Crystal; Method; Remark; Work of separation [J m⁻²]
Ti-terminated 211 MAX-structured Ti2AlN(0001)–Ru(0001) interface; ML-r²SCAN+rVV10; this method failed a lab check; 6.1
rhombohedral MoB2-structured MoB2(01−12)–Zn(0001) interface; ML-r²SCAN+rVV10; this method failed a lab check; 2.5
Mo-terminated rhombohedral MoB2-structured MoB2(0001)–Li(110) interface; ML-r²SCAN+rVV10; this method failed a lab check; 2.3
Zr-terminated aluminium diboride-structured ZrB2(0001)–Sb(0001) interface; ML-r²SCAN+rVV10; this method failed a lab check; 2.0
Ag(001) on BN(0001) (layered boron nitride structure); ML-r²SCAN+rVV10; this method failed a lab check; 0.4
Ca-terminated orthorhombic perovskite-structured CaZrO3(010)–Ni(001) interface; ML-r²SCAN+rVV10; this method failed a lab check; 1.5
orthorhombic perovskite-structured YAlO3(001)–K(110) interface; ML-r²SCAN+rVV10; this method failed a lab check; 0.6
MnP-structured NiGe(011)–Ba(110) interface; ML-r²SCAN+rVV10; this method failed a lab check; 2.0
C-terminated antiperovskite-structured Ti3AlC(111)–V(110) interface; ML-r²SCAN+rVV10; this method failed a lab check; 5.6
scheelite-structured CaWO4(001)–Pb(111) interface; ML-r²SCAN+rVV10; this method failed a lab check; 0.3
Al2O3(100) (β-gallia type)–Na(110) interface; ML-r²SCAN+rVV10; this method failed a lab check; 0.3
fluorite-structured ThO2(110)–Au(111) interface; ML-r²SCAN+rVV10; this method failed a lab check; 0.8
α-MoB-structured MoB(110)–Cu(111) interface; ML-r²SCAN+rVV10; this method failed a lab check; 3.4
V-terminated 211 MAX-structured V2AlC(0001)–Ir(001) interface; ML-r²SCAN+rVV10; this method failed a lab check; 6.6
ZrO2(001) (tetragonal zirconia type)–Na(110) interface; ML-r²SCAN+rVV10; this method failed a lab check; 0.8
orthorhombic perovskite-structured CaTiO3(001)–CuZn(110) interface; ML-r²SCAN+rVV10; this method failed a lab check; 0.9